Calculated results with some random noise added

approximate hybrid DFT (HSE06) gives Mg on Hf's site next to Mg on Hf's site in HfO2 (Pca21) (remark: the host may rearrange around Mg_Hf(0)) a complex binding energy (Mg_Hf′′ + Mg_Hf× → (Mg_Hf–Mg_Hf)′′, > 0 is attractive) of 0.81 eV. approximate hybrid DFT (HSE06) predicts that B on C's site next to interstitial O in 4H-SiC (P63mc) has a complex binding energy (B_C• + O_i• → (B_C–O_i)••, > 0 is attractive) of 3.04 eV.